Surrogate-model predictions for possibly hypothetical materials

Na6HgCl8 [P-3] / ML-optB86b-vdW / predicted electronic band gap 2.8 eV
Ti2Nb6AlBi2 [C2/m], (100) surface / ML-r2SCAN+rVV10 / surface energy 1.7 J m-2
Ti2PdAu2 [#129] / ML-r2SCAN / G 53 GPa
W7C3 [Pnma], neutral C vacancy, C-rich / ML-r2SCAN / formation energy E_f 0.6 eV
Rb2Tl4Po2TeS12 [#12] / ML-r2SCAN+rVV10 / effective mass of electrons 0.5 m₀
orthorhombic YF3(101)/tetragonal Ga2AsP(100) [zincblende (110)] / ML-r2SCAN+rVV10 (remark: this method failed a lab check) / work of separation per unit area 0.6 J m-2
Pd [#225], dilute La impurity / ML-r2SCAN / E_sol relative to the pure solute element -2.6 eV
CH5SeSBr3 [#1] / ML-r2SCAN+rVV10 / mh* 1.5 m₀
amorphous Ge88Pb12 oxide / ML-r2SCAN (remark: a learned potential made the glass) / static dielectric constant 8
Ag6W10O33 [#2], F replacing O (F(O)) / ML-r2SCAN with HSE06 band edges (remark: further charges may be stable) / (+1/0) charge transition level above the VBM 2.3 eV
amorphous Ge75Co25 oxide / ML-r2SCAN+rVV10 (remark: a learned potential made the glass) / energy of formation ΔEf -1.7 eV atom⁻¹
tetragonal SnO2(110)/trigonal ZrS2(0001) interface / ML-r2SCAN+rVV10 with HSE06 band edges / ΔEv (SnO2 relative to ZrS2) -2.1 eV